{"formula": "Cs3TlZn4Cd2S8", "sg": "R-3", "xc": "ML-r2SCAN+rVV10 shifted to the HSE06 gap", "refractive index perpendicular to the c axis at 589 nm": 2.35}
{"formula": "orthorhombic CaCuYSeS2", "sg": "Cmcm", "xc": "ML-r2SCAN shifted to the HSE06 gap", "refractive index at 589 nm": 2.64}
{"formula": "RbAc(CO3)2", "sg": "Pmc21", "xc": "ML-r²SCAN", "m*_DOS (electrons) [m_e]": 0.72}
{"formula": "tetragonal Zn2Fe3", "sg": "I4/mmm", "xc": "ML-r²SCAN", "plasma frequency along the direction where it is highest [eV]": 6.34}